# Approximate values from a learned model for materials that may not exist (not first-principles results)

When a neutral O vacancy in TaNbO4 (space group Cmmm) (O-rich) is calculated with ML-r2SCAN, the E_form is 6.01 eV. When Fm-3m Pt(100) on P21/c SrNb2O6(010) is calculated with ML-r2SCAN+rVV10 with HSE06 band edges (remark: this method failed a lab check), the electron barrier height is 1.15 eV. When Ca4H12Mn3 (space group Im-3m, No. 229) is calculated with ML-r2SCAN, the bulk modulus B0 is 68 GPa. When LaCuSbO (space group P4/nmm) is calculated with ML-r2SCAN, the resistivity ρ at 300 K is 41.2 uOhm cm. We ran ML-r2SCAN+rVV10 with HSE06 band edges on Na(110) bonded to layered boron nitride-type BN(0001) and found that its electron barrier height is 1.53 eV. When amorphous boron lanthanum oxide (B0.81La0.19O1.5) is calculated with ML-r2SCAN+rVV10 (remark: a learned potential made the glass), the energy of formation ΔEf is -2.84 eV per atom. When platinum incorporated on the silver sublattice (Pt_Ag) in AgAsNa2 (space group Cmme, No. 67) (in the growth that favours it most) is calculated with ML-r2SCAN with HSE06 band edges (remark: further charges may be stable), the E_form (EF at midgap) is 1.08 eV. We ran ML-r2SCAN on a WP2/c-BN(001) Schottky contact and found that its energy per unit interface area is 4.76 J m⁻².